A fitted model's guesses for materials that may not exist

When orthorhombic Ge1 Hg1 Na2 S4 [Pmn21] is calculated with ML-DFT-HSE06, the estimated electronic band gap is 2.6 eV.